Estimates, from a fitted model

Columns: ML-estimated electrical resistivity [μΩ cm]; ML-estimated enthalpy of formation [eV/atom]; ML-estimated total thermal conductivity [W/(cm K)]; ML-estimated Young's modulus [GPa]; ML-estimated bulk modulus [gigapascals]
tetragonal GdCrAsO [P4/nmm, no. 129] is 2229, -1.93, 0.0316, 100, 85
Ta2VGe is 91, -0.31, 0.126, 230, 203
Yb2As2Pb is 114, -1.01, 0.0490, 71, 64
As0.04Pd0.96Te is 65, -0.40, 0.125, 66, 93
Ni3Tl2Se2 is 123, -0.25, 0.069, 62, 59